Machine-learning estimates, not calculations

Formula	Symmetry	Case	Functional	Remark	Charge transition level (0/-1) below the conduction band minimum [eV]
alpha-quartz SiO2	P3221	P_Si-Sr_Si pair	ML-predicted HSE06	shallow levels aren't counted	5.32